Learned estimates of DFT results (not calculations).

crystal	space group	system	functional	remark	result
Sc3Cu4Ga4	P-4	(001) surface	ML-DFT-r2SCAN	-	surface formation energy 1.5 J/m²
I41/amd YVO4(100)/F-43m GaSb(100) interface	-	-	ML-r2SCAN+rVV10 with HSE06 band edges	-	valence-band offset (YVO4 minus GaSb) -4.4 eV
Cr(110) coating on Sn-terminated orthorhombic perovskite-type CaSnO3(010)	-	-	ML-r2SCAN+rVV10 with HSE06 band edges	-	electron barrier height 0.6 eV
InF3	R-3c	-	ML-DFT-r2SCAN	-	average linear thermal expansion coefficient at 300 K 21 10⁻⁶/K
GeBeS2	#122	(102) face	ML-DFT-r2SCAN	-	ionization potential 5.5 eV
Ca3AuSn2	#115	-	ML-DFT-HSE06	-	estimated band-gap energy 0.0 eV
Al2MgCa6	#12	-	ML-DFT-r2SCAN	-	estimated band-gap energy 0.0 eV
amorphous 44SnO2-33GeO2-23ZnO (mol%)	-	-	ML-r2SCAN+rVV10	a learned potential made the glass	volumetric mass density 5.7 g/cm3
cooperite (platinum monosulfide)	-	point defect F_{S}, at the chemical potential limit most favorable to the defect	ML-r2SCAN with HSE06 band edges	further charges may be stable	formation energy (EF = Eg/2) 1.3 eV
Fm-3m HfO2(110)/P-1 Mg2V2O7(010) interface	-	-	ML-r2SCAN+rVV10 with HSE06 band edges	-	valence-band offset (HfO2 minus Mg2V2O7) 1.0 eV
I4/mmm Ba2SnO4(001)/P63/mmc BaNiO3(11-20) interface	-	-	ML-r2SCAN+rVV10 with HSE06 band edges	-	valence-band offset (Ba2SnO4 minus BaNiO3) 1.3 eV
amorphous In40Se54S6	-	-	ML-r2SCAN+rVV10	a learned potential made the glass	volumetric mass density 5.5 g/cm3
I4/mmm Ca2CdSb2(001) contacted by Pa-3 CoS2(100)	-	-	ML-r2SCAN+rVV10 with HSE06 band edges	this method failed a lab check	electron barrier height 0.6 eV
amorphous La20Sb19Hf8Se53	-	-	ML-r2SCAN+rVV10	a learned potential made the glass	Young's modulus of elasticity 39 GPa
PtNi3LaB	#191	-	ML-DFT-r2SCAN	-	enthalpy of formation -0.6 eV atom⁻¹
amorphous Si52Se48	-	-	ML-DFT-r2SCAN	a learned potential made the glass	static relative permittivity 8